# Surrogate-model predictions for possibly hypothetical materials (not calculations)

We ran ML-r2SCAN on a single cerium impurity atom in A15 wolfram and found that its ΔH_sol (elemental solute reference) is 3.72 eV. We ran ML-r²SCAN+rVV10 on BiOI monolayer on a Sn(100) electrode and found that its rigid work of separation is 0.30 J/m2. We ran ML-r²SCAN+rVV10 on Bi3Sb2Te10As5Rh10 [I4/mmm] and found that its shear modulus is 61 GPa. When the strontium rhodium antimonide SrRh2Sb [R-3m] is calculated with ML-r2SCAN, the free-carrier plasma frequency is 3.91 eV.